Within ML-r²SCAN+rVV10, the Sn–S antisite pair in cubic Co4SnS8 (cobalt tin sulfide) in F-43m (charge: 0) is found to have a formation energy of a pair of neighbouring anti-site defects of 3.72 eV.

Within ML-r²SCAN with HSE06's shift, melt-quenched amorphous 88SnO2–4.7In2O3–7.3SiO2 (mol%) (remark: a learned potential made the glass; this method failed a lab check) is found to have a predicted optical band gap Eg from the Tauc plot of 2.31 eV.

melt-quenched amorphous As24Se48S17Te11 was studied in ML-r²SCAN+rVV10 (remark: a learned potential made the glass), where its mass density ρm equals 4.22 g cm⁻³.

rhombohedral La2O3 (lanthanum oxide) in R-3c was studied in ML-HSE06 hybrid DFT, where its high-frequency dielectric constant ε∞ equals 3.90.

amorphous Ta59Fe41 oxynitride with 35% N was studied in ML-r²SCAN+rVV10 (remark: a learned potential made the glass), where its formation energy equals -2.05 eV atom⁻¹.

Within ML-r2SCAN meta-GGA, the (100) surface plane of monoclinic NiSb2 (nickel diantimonide) in P21/c is found to have a work function of 4.60 eV.

A potassium vacancy defect in trigonal RbK2HoP2O8 in P-3m1 was studied in ML-r²SCAN with HSE06 band edges (remark: further charges may be stable; 4f levels left out), where its acceptor ionization energy (0/-) equals 1.45 eV.

Within ML-r²SCAN on a learned potential's paths, Au_i diffusion in orthorhombic Pr-Mo-Au compound PrMoAu in Pnma (path: the easiest) is found to have a migration energy barrier of 0.41 eV.

Within an ML model of the study of a defect (r²SCAN+rVV10, against HSE06's band edges, with one trapped carrier's self-interaction removed), beryllium on the gallium site in orthorhombic GaPoI in Pnma (remark: further charges may be stable) is found to have a defect formation energy at mid-gap under the most favorable growth conditions of 0.62 eV.

Within ML-r2SCAN meta-GGA, ScAg on CdZnTe2(110) is found to have an interfacial energy of -0.52 J m-2.

single-layer zirconium nitride chloride supported on titanium nitride (110) was studied in ML-r²SCAN+rVV10 with HSE06 band edges (remark: this method failed a lab check), where its Schottky barrier Φn equals -0.17 eV.

trigonal Co4Mn3Sm4KO16 in P-3m1 was studied in ML-r2SCAN meta-GGA, where its heat of formation equals -2.45 eV atom⁻¹.

Within ML-r2SCAN meta-GGA, orthorhombic GdGaO3 (gadolinium orthogallate) in Pnma is found to have an average linear thermal expansivity at T = 300 K of 7.9 ×10⁻⁶ K⁻¹.

monoclinic SrNiMnN2 (strontium nickel manganese nitride) in Cm was studied in ML-r2SCAN meta-GGA, where its heat of formation equals -0.55 eV atom⁻¹.

A neutral selenium vacancy defect in cubic MgSc2Se4 (magnesium scandium selenide) in Fd-3m (Se-rich) was studied in ML-r2SCAN meta-GGA, where its formation enthalpy equals 4.22 eV.

Within ML-r²SCAN+U and HSE06, monoclinic SnFeLaCaO6 in Pc is found to have a high-frequency dielectric constant ε∞ of 4.42.

Within an ML model of a dielectric-dependent hybrid + SOC, the β-(Al0.375Ga0.625)2O3/β-Al0.25In0.25Ga1.5O3 heterojunction, coherently strained to (−201)-oriented β-Al0.5Ga1.5O3 (remark: this method failed a lab check) is found to have a conduction band offset Ec(β-Al0.25In0.25Ga1.5O3) − Ec(β-Al0.75Ga1.25O3) of -0.52 eV.

A vanadium-on-indium antisite in tetragonal Sr2InVO6 (strontium indium vanadium oxide) in I4/m was studied in ML-HSE06 hybrid DFT (remark: further charges may be stable), where its acceptor ionization energy (0/-) equals 2.97 eV.

the dimolybdenum carbide (101)–titanium nitride (001) interface was studied in ML-r²SCAN+rVV10 (remark: this method failed a lab check), where its W_sep equals 3.00 J m-2.

cubic zirconia(111) with a D8m pentatungsten trisilicide (101) overlayer was studied in ML-r²SCAN+rVV10 (remark: this method failed a lab check), where its W_sep equals 1.73 J m-2.

InP3 on AlGaN2(10-10) was studied in ML-r²SCAN with HSE06 band edges (remark: this method failed a lab check), where its Schottky barrier Φn equals 1.59 eV.

the nickel germanide (111)–lanthanum(001) interface was studied in ML-r²SCAN+rVV10 (remark: this method failed a lab check), where its W_sep equals 2.90 J m-2.

Within ML-HSE06 hybrid DFT, Ca2Ga2O5 in Ima2 (remark: without LO-TO splitting) is found to have an ω_max(Γ) of 764 cm-1.

Within ML-r2SCAN meta-GGA, orthorhombic GaAlGe (gallium aluminum germanide) in Pnma is found to have a shear modulus G of 19.6 GPa.